Machine-learning estimates, not calculations

Compound, Functional, Remark, Work of separation (WoS) [J/m²]
cubic BaO(100) covered by cubic Cu₃Au(100), ML-estimated r²SCAN+rVV10, this method failed a lab check: work of separation, 1
β-Mo₂N(100) covered by body-centered tetragonal In(101), ML-estimated r²SCAN+rVV10, -, 2.2